Source of all values: a machine-learned model estimating the named method's output, not calculations or measurements. Some random noise has been added.

ML-predicted r2SCAN+rVV10 | a layer of Cu(001) on a substrate of ruthenium diboride-structured RuB$_2$(110) with fluorine impurities at 6.8e14 cm⁻² sandwiched between them (remark: this method has passed no lab check, and failed one on pairs that react) | relaxed separation work (lower of the values for leaving the impurity on the film or on the substrate) | about 0.85 J m⁻²
When indium replacing aluminum neighboring lithium replacing aluminum in AlN is treated with ML-predicted HSE06, the binding energy E<sub>b</sub> (neutral pair from neutral constituents, positive means attraction) is 0.4 eV.
We report the ML-predicted HSE06 binding energy (positive if they attract) (between neutral defects) for Mn on Al's site next to Zr on Al's site in theta-Al2O3 (C2/m) as about 0.8 eV.
Based on ML-predicted HSE06, the E<sub>bind</sub> (neutral pair from neutral constituents, > 0 is attractive) for C on Ge's site next to Co on Si's site in zinc-blende SiGe (F-43m, an ordered alloy) is estimated at about 0.90 eV.
The ML-predicted r2SCAN+rVV10 value of the work of separation (relaxed separated slabs minus the joined interface, per unit area, with the impurity on its preferred side) for a film of NiAl(110) on B-terminated aluminium diboride-structured ZrB$_2$(0001) with zirconium at a coverage of 0.44 ML at the interface (remark: this method has passed no lab check, and failed one on pairs that react) is 3.7 J m⁻².
Going by ML-predicted HSE06, the total neutral-cluster binding energy for a cluster of one As and one B substituted next to a vacancy in Ge should be 1.81 eV.
Going by ML-predicted HSE06, the association energy (> 0 is attractive) for neutral defects for a substitutional Zr impurity at the Ge site next to interstitial Na (Zr_Ge–Na_i) in zinc-blende SiGe (F-43m, No. 216, chemically ordered alloy) should be about 0.78 eV.
The relaxed separation work obtained with ML-predicted r2SCAN+rVV10 for the Cu(111)/tugarinovite-structured MoO$_2$(010) stack with a sheet density of 6.2e14 carbon atoms per cm² between the layers (remark: this method has passed no lab check, and failed one on pairs that react) is 1.8 J m⁻².
If you need the interfacial segregation energy (energy at the preferred interface site, taking the semiconductor interior as zero) for the Y$_5$Ge$_3$ (Mn5Si3 type)/Si(111) interface with the aluminum interstitial (remark: an idealized interface), ML-predicted r2SCAN gives -2.6 eV.
